Approximate values: calculated results with some random noise added.

We consider diffusion of the Y_Al-Va_Al complex in Al2O3 (C2/m, θ-phase, q = -3), for which the approximate r²SCAN upper bound on the migration barrier (within the (1 0 0) plane) is about 3.18 eV.
Next is Mn migration by the vacancy mechanism in TiSi2 (Fddd, C54, on Ti's site, paired with a vacancy of Ti), where approximate r²SCAN puts the upper bound on the migration barrier (in all three dimensions) at about 3.91 eV.
Question: For migration of the Ru interstitial in YOF (R-3m, rhombohedral, q = +2) (remark: r2SCAN's barrier changed by +0.42 eV from the smaller supercell to the larger, so it may not be converged in the cell's size; In r2SCAN the search met a form with two or more host atoms on other elements' sites, 3.0 eV under the path's top; If the spin changes on the way, to 2 unpaired electrons, the barrier in r2SCAN could be as low as 4.18 eV; If the spin changes on the way, to 2 unpaired electrons, the barrier in HSE06 could be as low as 4.18 eV), what is the upper bound on the migration barrier (in all three dimensions) in approximate r²SCAN? Answer: about 5.6 eV.
If you need the upper bound on the migration barrier (in all three dimensions) for migration of the Ag interstitial in HfZrO4 (Pc, ordered ferroelectric, q = +2, unpaired electrons: 1), approximate r²SCAN gives 2.0 eV.
Evaluating the upper bound on the migration barrier (in all three dimensions) for Cu migration by the interstitial mechanism in SnO (P4/nmm, tetragonal, charge +1) with approximate r²SCAN gives 1.22 eV.
The approximate r²SCAN number for the upper bound on the migration barrier (in all three dimensions) of Sb migration by the interstitial mechanism in YF3 (Pnma, orthorhombic, charge -1) (remark: The r2SCAN search in 64 sites also met a path whose top is at only about 0.5 eV; The lowest form's or the saddle's largest moves, in the smaller cell and then in HSE06, add up to over 0.8 Å, so HSE06's value is less sure) is about 1.62 eV.
The approximate r²SCAN result for the upper bound on the migration barrier (within the (1 0 0) plane) of migration of the He interstitial in Si2N2O (Cmc2_1, orthorhombic, q = 0) is about 1.8 eV.
For S migration by the interstitial mechanism in GeO2 (P42/mnm, rutile, charge 0), the upper bound on the migration barrier (in all three dimensions) expected from approximate r²SCAN is about 2.0 eV.
